# Learned estimates of DFT results (not calculations)

| Formula | Space group | System | Functional | Remark | Result |
|---|---|---|---|---|---|
| CeAl | Fdd2 | Al–Ce antisite pair, charge: 0 | ML-r2SCAN | - | energy required to interchange two atoms on nearby lattice sites 2.01 eV |
| La3Bi5O12 | I2_13 | - | ML-r2SCAN+U | - | hole effective mass mp* 4.9 m0 |
| amorphous As0.54Te0.46 | - | - | ML-r2SCAN with HSE06's shift | a learned potential made the glass; this method failed a lab check | predicted Eg (Tauc) 0.68 eV |
| Mn3Cu4P4Se | R-3m | - | ML-r2SCAN+rVV10 | - | B0 95 GPa |
| InGaAs (In content 62.5%)/HgCdS (Hg content 18.75%) interface grown on In0.375Al0.625As(001) | - | - | ML-HSE06+SOC | this method failed a lab check | valence band discontinuity ΔEv (positive if higher in In0.625Ga0.375As) 1.23 eV |
| Au3YO6 | P-1 | Cl on O's site | ML-r2SCAN with HSE06 band edges | further charges may be stable | E(0/−) - E_VBM 2.41 eV |
| KV5Te7S | P1 | - | ML-r2SCAN+rVV10 | - | predicted band gap Eg 0.00 eV |
| YCa2VN4 | P3_121 | - | ML-r2SCAN | - | ε_elec from r2SCAN 6.18 |
| interface between crystalline Sc3Mo and amorphous ZrO2 | - | - | ML-r2SCAN | a learned potential made the glass; this method failed a lab check | Φm,eff 3.48 eV |
| Hf5ThTi6N10 | P-31m | - | ML-r2SCAN | - | predicted band gap Eg 0.00 eV |
| Sr3CaTiSn3Ge12O36 | Cm | - | ML-r2SCAN | - | mean κ_lat at 300 K with no phonon–isotope scattering (r2SCAN phonon BTE) 3.13 W m-1 K-1 |
| BeZn2PN | I41/amd | (001) surface | ML-r2SCAN | - | surface energy per unit area 0.67 J/m² |
| amorphous HfSiZrOx (Hf:Si:Zr = 40:40:20) | - | - | ML-r2SCAN+rVV10 | a learned potential made the glass | elastic modulus (E) 103 GPa |
| Bi3Y on amorphous HfO2 with 2 O/nm² between them | - | - | ML-r2SCAN | a learned potential made the glass | unrelaxed work of adhesion 2.45 J/m² |
| In in Ir at 850 K | - | - | ML-r2SCAN | - | GB segregation free energy -0.78 eV |
| bcc cobalt metal | - | dilute N dopant | ML-r2SCAN | - | dissolution energy from the elemental solute 1.80 eV |